Surrogate-model predictions for known or invented materials (not calculations).

Calculations on PbBiAlTiO6 (space group P4_2/m) with ML-GW (G₀W₀@r2SCAN) yield a predicted band gap of 3.79 eV. With ML-HSE, we obtain for CaY2F8 (space group P4/mmm) a predicted band gap of 9.14 eV. With ML-HSE, we obtain for CaYMgTaO6 (space group P-1) a predicted band gap of 6.09 eV. With ML-HSE, we obtain for K2S (dipotassium sulfide) (space group Pnma) a predicted band gap of 3.46 eV. Calculations on C10H8O2S2 (space group C222_1) with ML-HSE yield a predicted band gap of 3.85 eV. Calculations on AgCu2AsS4 (space group I-42m) with ML-HSE yield a predicted band gap of 1.18 eV. Calculations on EuSi16Te31 (space group P1) with ML-HSEsol yield a predicted band gap of 1.06 eV. Calculations on Sr2Pt3O8 (space group C2/m) with ML-HSE yield a predicted band gap of 2.78 eV. With ML-HSE, we obtain for ScGaAl2O6 (space group P2_1/m) a predicted band gap of 6.05 eV. With ML-HSE, we obtain for KNa2UBr6 (space group R3) a predicted band gap of 3.25 eV. Calculations on Ag2ZnAsS4 (space group I-42m) with ML-HSE yield a predicted band gap of 0.00 eV. Calculations on Na3La2PuS6 (space group C2/m) with ML-G0W0 with spin-orbit coupling yield a predicted band gap of 2.70 eV.